ML estimates for real and hypothetical materials (not first-principles results).

a-ZrO2/crystalline Ti3ScN4 interface
functional: ML-r2SCAN meta-GGA
remark: a learned potential made the glass
work of separation with slabs frozen at the interface geometry: 1.98 J m-2

crystalline W3RuN4 on amorphous Al2O3
functional: ML-r2SCAN meta-GGA
remark: a learned potential made the glass
work of separation with slabs frozen at the interface geometry: 1.31 J m-2

AgHf on amorphous ZrO2
functional: ML-r2SCAN meta-GGA
remark: a learned potential made the glass
work of separation with slabs frozen at the interface geometry: 2.68 J m-2

a-HfO2/crystalline ZrWC2 interface, interfacial oxygen 7 nm⁻²
functional: ML-r2SCAN meta-GGA
remark: a learned potential made the glass
work of separation with slabs frozen at the interface geometry: 2.59 J m-2

AuV on amorphous SiO2
functional: ML-r2SCAN meta-GGA
remark: a learned potential made the glass
work of separation with slabs frozen at the interface geometry: 0.31 J m-2

CaSi3 on amorphous Al2O3
functional: ML-r2SCAN meta-GGA
remark: a learned potential made the glass
work of separation with slabs frozen at the interface geometry: 1.69 J m-2

a-ZrO2/Sb3Sc interface, interfacial oxygen 2 nm⁻²
functional: ML-r2SCAN meta-GGA
remark: a learned potential made the glass
work of separation with slabs frozen at the interface geometry: 2.68 J m-2

a-Al2O3/Zn3Sb interface
functional: ML-r2SCAN meta-GGA
remark: a learned potential made the glass
work of separation with slabs frozen at the interface geometry: 0.72 J m-2

a-Al2O3/largely disordered Sc3Ir interface, interfacial oxygen 7 nm⁻²
functional: ML-r2SCAN meta-GGA
remark: a learned potential made the glass
work of separation with slabs frozen at the interface geometry: 3.12 J m-2

Pb3Ti on amorphous Al2O3
functional: ML-r2SCAN meta-GGA
remark: a learned potential made the glass
work of separation with slabs frozen at the interface geometry: 0.43 J m-2

NiW on amorphous HfSiO4
functional: ML-r2SCAN meta-GGA
remark: a learned potential made the glass
work of separation with slabs frozen at the interface geometry: 1.27 J m-2

V3Ag on amorphous SiO2
functional: ML-r2SCAN meta-GGA
remark: a learned potential made the glass
work of separation with slabs frozen at the interface geometry: 0.78 J m-2